Estimates, from a fitted model

Columns: ML-estimated room-temperature thermal conductivity [W/(cm K)]; ML-estimated formation enthalpy [eV/at.]; ML-estimated point of fusion [K]; ML-estimated volume per atom V₀ [Å³]
Tm2Sn9N14 is 0.127 -0.32 1750 12.85
Sr4Gd6Y3In3O22 is 0.0166 -3.33 2222 14.30
Hf2Ni0.08Pt0.92As is 0.0486 -1.09 2105 18.32
SrSe3 is 0.0116 -1.15 1073 26.2
Ba2FeIrO6 is 0.0282 -2.11 1744 13.30
TbN0.9Ga0.1 is 0.0480 -1.66 2352 15.67
PbSe0.04S0.96 is 0.0169 -0.50 1337 26.2
KLaTi2S6 is 0.0073 -1.75 1330 22.6
KHo(TeO4)2 is 0.0276 -1.93 1487 14.12
CuGeIrO4 is 0.0475 -1.21 1423 11.05
Cd0.6Hg0.4Te is 0.0103 -0.36 1104 33.7
Nd2Ta2PtSe9 is 0.0086 -1.23 1480 23.6
NaLuTi2O6 is 0.0209 -3.31 1891 11.10
CoHg2 is 0.179 0.10 826 18.90
SrScAgSe2S is 0.0104 -1.65 1471 22.8
Ca6FeSb2 is 0.0125 -0.65 1395 30.1
NbNiSn is 0.067 -0.29 1543 17.20
Hf3Sb4Pt3 is 0.0243 -0.87 1858 20.3
Cu3NbS3.78Se0.22 is 0.0343 -0.71 1400 20.4
Ba2GaNbO6 is 0.0363 -3.02 2057 13.11
caesium tetrachloroaurate is 0.0069 -1.09 558 31.0
LiCdIn3Te6 is 0.0115 -0.54 1004 33.1
Mg2NbAs2 is 0.0269 -0.66 1689 19.28
BaZn2Cd6As6 is 0.0142 -0.37 1179 23.9